Within ML-DFT-r2SCAN, tetragonal Ti13C15N3O44 (P42/nnm) is found to have a plasma frequency ωp of 0.47 eV. rhombohedral Y8ZrZn4S3 (R-3m) was studied in ML-r2SCAN+rVV10, where its plasma frequency ωp equals 2.17 eV. Within ML-DFT-r2SCAN, Mn4GeSiC2 (P-6m2) is found to have a plasma frequency ωp of 2.73 eV. monoclinic Ni2IrPt (C2/m) was studied in ML-r2SCAN, from the Fermi surface, where its direction-averaged plasma frequency equals 5.10 eV. BaPd4Al8 (I4/mmm) was studied in ML-DFT-r2SCAN, where its plasma frequency ωp equals 4.26 eV. Within ML-DFT-r2SCAN, monoclinic Yb3Al24Fe4Ge8 (P2) is found to have a plasma frequency ωp of 1.68 eV. tetragonal RuZnCu (P4/nmm) was studied in ML-DFT-r2SCAN, where its plasma frequency ωp equals 5.13 eV. Within ML-DFT-r2SCAN, monoclinic Ca2GdIrO6 (P21/c) is found to have a plasma frequency ωp of 1.02 eV. Within ML-DFT-r2SCAN, trigonal Yb3Cu4P4 (P-3m1) is found to have a plasma frequency ωp of 2.11 eV. Within ML-DFT-r2SCAN, Gd6Ni2Sn (Immm) is found to have a plasma frequency ωp of 1.68 eV. MnVCo2Ru12 (P422) was studied in ML-DFT-r2SCAN, where its plasma frequency ωp equals 3.95 eV. zincblende TiSb was studied in ML-DFT-r2SCAN, where its plasma frequency ωp equals 2.53 eV. Sr2AgY5 (Cmcm) was studied in ML-DFT-r2SCAN, where its plasma frequency ωp equals 1.46 eV. Within ML-r2SCAN+rVV10, triclinic Au3Se5 (P1) is found to have a plasma frequency ωp of 1.18 eV. Within ML-r2SCAN+rVV10, orthorhombic CuTiSn2Se5 (Cmc21) is found to have a plasma frequency ωp of 1.79 eV. Hf3CrSiSnAu3 (Amm2) was studied in ML-DFT-r2SCAN, where its plasma frequency ωp equals 2.23 eV.